ordered CaMg0.5Zn1.5 (Cm) by ML-DFT-r2SCAN → interband ε2 (2 eV) 13.0
Sn3PaBa (Cmce) by ML-DFT-r2SCAN → interband ε2 (2 eV) 19.8
AgTa4C2Se (P-6m2) by ML-DFT-r2SCAN → interband ε2 (2 eV) 17.3
ScTi3Al2In6 (R-3m) by ML-DFT-r2SCAN → interband ε2 (2 eV) 23.8
In2PtMg2 (Amm2) by ML-DFT-r2SCAN → interband ε2 (2 eV) 15.7
Al8Cu3 (C2/m) by ML-DFT-r2SCAN → interband ε2 (2 eV) 30.6
SnPo2O (Cmcm) by ML-r2SCAN+rVV10 → interband ε2 (2 eV) 14.7
Sc4ZrNi (P4/mmm) by ML-DFT-r2SCAN → interband ε2 (2 eV) 12.1
Pd2Sb (I4/mmm) by ML-DFT-r2SCAN → interband ε2 (2 eV) 10.3
Sn4Cu15Nb (P4/mmm) by ML-DFT-r2SCAN → interband ε2 (2 eV) 17.2
ZnCuMgLa (F-43m) by ML-DFT-r2SCAN → interband ε2 (2 eV) 15.2
MgPdBa2 (P2_1/m) by ML-DFT-r2SCAN → interband ε2 (2 eV) 9.2